Surrogate-model predictions

At the ML-HSE06 level, an Y_Hf substitution beside a K_Hf substitution in polar orthorhombic HfO2 (remark: shallow levels aren't counted) shows a +1/0 transition level relative to the CBM (downward) of 5.39 eV.